Wherever a method is named below, the value is a machine-learned estimate of what it would give, not a calculation or measurement. Some random noise has been added.

Note on a pair of adjacent defects in SiGe (F-43m) comprising Ba at a site normally held by Si and one Ba atom in place of a host Ge atom (remark: all defects neutral): pairwise binding energy with surrogate HSE06 is 2.2 eV.
Entry for a single F interstitial paired with Fe on the B sublattice at nearest-neighbour distance in BAs (remark: all defects neutral): surrogate HSE06 defect-pair binding energy = 1.4 eV.
We consider a single Pt interstitial and interstitial Sc in adjacent positions in the litharge-type SnO lattice, for which the surrogate HSE06 pair dissociation energy (energy needed to split the neutral pair into isolated neutral defects) is 1.49 eV.
We consider the Fe_i defect at the buried interface of PtSn-covered Si(111) (remark: an idealized interface), for which the surrogate r2SCAN best-site segregation energy (interface minus semiconductor interior) is -1.6 eV.
We report the surrogate HSE06 binding energy (cost of moving the two defects far apart, all species neutral) for the 1NN complex of La at a site normally held by Si with C occupying one Si site in SiGe (F-43m) as about 0.9 eV.
Based on surrogate r2SCAN, the segregation energy (best interface site versus semiconductor bulk, negative values favour pile-up) for Be on the Si sublattice sitting between the Pt film and the SiGe(110) surface (remark: an idealized interface) is estimated at -0.6 eV.
With surrogate r2SCAN, the work of adhesion (energy per area to part the interface into relaxed surfaces, leaving the impurity where the energy is lower) for the Pb(001)/B-ended NbB2(0001) (aluminium diboride structure) stack with 2.0e14 atoms/cm² of S between the layers (remark: not checked against measurements) is 0.7 J/m2.
The short answer is that the surrogate HSE06 pairwise binding energy for an interstitial vanadium atom as a nearest neighbour of C at a site normally held by Si in Si (Fd-3m) (remark: all defects neutral) is 0.4 eV.
Evaluating the relaxed interfacial work of separation for an interface holding F impurities at 4.3e14 cm⁻² between Sb(0001) and Re-ended rhenium diboride-type ReB2(0001) (remark: not checked against measurements) with surrogate r2SCAN gives 1.0 J/m².
Note that the surrogate HSE06 neutral binding energy (referenced to the two isolated neutral defects, positive if pairing is favoured) for an extra Sc atom between lattice sites next to the Ag_i defect in tetragonal SrTiO3 is 0.2 eV.
In surrogate r2SCAN, the interface segregation energy associated with the Cr_i defect at the plane of contact between Ti2AlN and Si(001) (remark: an idealized interface) is -2.61 eV.
The surrogate r2SCAN prediction for the relaxed separation energy per unit area of the NiAl(110)/YOF(0001) (rhombohedral oxyfluoride structure) stack with 6.0e14 S atoms per square centimetre between the layers (remark: not checked against measurements) is 0.1 J/m2.
